Neural-network predictions for known or invented materials:

At the ML-r2SCAN shifted to the HSE06 gap + SOC level, triclinic CsAsBrF3 in P-1, No. 2 shows a refractive index extrapolated to infinite wavelength of 1.69.
According to ML-r2SCAN+U shifted to the HSE06 gap, CaCuP2O7 in P21 has a refractive index extrapolated to infinite wavelength of 1.67.
According to ML-r2SCAN+U+rVV10 shifted to the HSE06 gap, monoclinic W2O2Te3Se4Cl8 in Cc, No. 9 has a refractive index extrapolated to infinite wavelength of 2.56.
According to ML-r2SCAN shifted to the HSE06 gap, tetragonal VK24As7O32 in I-42m, No. 121 has a refractive index extrapolated to infinite wavelength of 1.588.
At the ML-r2SCAN shifted to the HSE06 gap + SOC level, orthorhombic AgCs2I5 in Fmmm, No. 69 shows a refractive index extrapolated to infinite wavelength of 2.53.
According to ML-r2SCAN shifted to the HSE06 gap, monoclinic Ca3MgC4O12 in P21, No. 4 has a refractive index extrapolated to infinite wavelength of 1.63.
According to ML-r2SCAN+U shifted to the HSE06 gap, CdCoGeO4 in Pnma has a refractive index extrapolated to infinite wavelength of 1.92.
At the ML-r2SCAN+rVV10 shifted to the HSE06 gap level, triclinic SiMo2PPb3I10N4 in P-1, No. 2 shows a refractive index extrapolated to infinite wavelength of 2.61.
According to ML-r2SCAN shifted to the HSE06 gap, Sc2AgSbS5 in Ima2 has a refractive index extrapolated to infinite wavelength of 2.98.
According to ML-r2SCAN+rVV10 shifted to the HSE06 gap, RaPb2O2Te in P21/m has a refractive index extrapolated to infinite wavelength of 2.63.
According to ML-r2SCAN+rVV10 shifted to the HSE06 gap, Li2SrCaCl6 in P21/c has a refractive index extrapolated to infinite wavelength of 1.65.
At the ML-r2SCAN shifted to the HSE06 gap level, cubic LaSr3P3 in P213, No. 198 shows a refractive index extrapolated to infinite wavelength of 2.94.